Fe4Br3F [#164] was studied in ML-PBEsol, where its electron-phonon resistivity at 300 K equals 73 micro-ohm cm.
BiAg18In3As2 [#44] was studied in ML-r2SCAN, where its Drude plasma frequency calculated with r2SCAN equals 4.26 eV.
Within ML-r2SCAN, La6ZnSe5 [#12] is found to have an estimated bandgap energy of 0.00 eV.
The (100) surface of N3Te4 [#12] was studied in ML-r2SCAN, where its surface formation energy equals 0.04 J m-2.
amorphous Si85H13Hf2 oxide was studied in ML-r2SCAN+rVV10 (remark: a learned potential made the glass), where its material density equals 2.36 g/cm³.
Within ML-PBEsol, the (021) surface of NbGdSiN4 [#63] is found to have a surface formation energy of 1.42 J m-2.
Within ML-r2SCAN+rVV10, the (101) surface of YTl8Bi7S24 [P21/m] (from the bulk band edges) is found to have an IP of 5.59 eV.
Within ML-r2SCAN+rVV10, amorphous (Al2O3)0.55(La2O3)0.4(Ta2O5)0.05 (remark: a learned potential made the glass) is found to have a material density of 4.96 g/cm³.